Estimates for ideal, clean interfaces

TiO2(110) [P42/mnm] deposited on Ba2HfS4(110) / surrogate r²SCAN+rVV10 / work of separation per unit area 0.97 J/m^2
YPd3(111) deposited on Ba2MgWO6(111) / surrogate r²SCAN+rVV10 (remark: this method failed a lab check: work of separation) / work of separation per unit area 2.25 J/m^2
A15 W(110) deposited on NbAs(001) / surrogate r²SCAN+rVV10 / work of separation per unit area 4.96 J/m^2
Cr(100) deposited on LaYO3(100) / surrogate r²SCAN+rVV10 (remark: this method failed a lab check: work of separation) / work of separation per unit area 1.48 J/m^2
P63/mmc MoS2(0001) on Pnma YScO3(001) / surrogate r²SCAN+rVV10 / work of separation per unit area 0.5 J/m^2
NdS2(010) deposited on CsF(100) / surrogate r²SCAN+rVV10 / work of separation per unit area 0.56 J/m^2
Fd-3m ZrMo2(111) on C2/c ZnSiO3(100) / surrogate r²SCAN+rVV10 (remark: this method failed a lab check: work of separation) / work of separation per unit area 3.44 J/m^2
AlInAs2(100) [zincblende (110)] deposited on Si2CN4(100) / surrogate r²SCAN+rVV10 / work of separation per unit area 1.16 J/m^2